Estimates, from a fitted model

# ML-estimated longitudinal sound velocity [km s⁻¹]; ML-estimated average volume per atom [Å^3]; ML-estimated bulk modulus B [GPa]; ML-estimated melting point [K]; ML-estimated Debye temperature [kelvins]
MgAg2SnS3.2Te0.8: 3.8 25.1 48 1103 203
Ca3Cr2(IrO4)3: 5.8 11.28 150 1776 417
TlCl3: 2.2 28.7 13 437 123
Cu0.93Fe0.07O: 5.5 10.60 140 1269 355
Al2Mn3Si3: 7.3 13.01 130 1396 579
AlCl12La3: 3.8 26.8 33 903 225
Ba0.92Ni4Sb9.9Sn2.1: 4.2 23.6 77 1096 253
orthorhombic CoGdO3: 6.1 10.53 180 2051 465
Ag2S0.96Se0.04: 3.1 19.16 61 1042 147
LuRuSb: 4.3 20.4 130 1951 262
Cr2GaC0.12N0.88: 6.4 11.36 180 1507 503
V1.92Ti0.08AlC (P6_3/mmc, No. 194): 8 12.02 170 2199 670
CuTe3: 3.1 27.5 37 719 188
Cu2Ga0.12Si0.88Se3 (Imm2, No. 44): 3.9 21.1 54 1096 250
Cd3GdN5Y2: 5.5 15.11 130 1736 368
Be12Ir2TiYb: 6.6 10.52 150 1894 555